These calculated values have been blurred a little, so none is exact

Within approximate HSE06, a vacant N site paired with a single H interstitial at nearest-neighbour distance in wurtzite AlN is found to have a ε(-1/-2) above the valence band maximum of 5 eV.
Within approximate r2SCAN, mobile interstitial Ru with charge +2 in HfO2 (polar orthorhombic) is found to have a migration enthalpy (along [0 0 1]) of 3.19 eV.
Within approximate HSE06, interstitial F paired with the V_Ga defect at nearest-neighbour distance in alpha-GaN (remark: v_Ga–F_i(0) can rearrange into a lower defect; v_Ga–F_i can rearrange into a lower defect; F_i can rearrange into a lower defect) is found to have a neutral complex dissociation energy of 3 eV.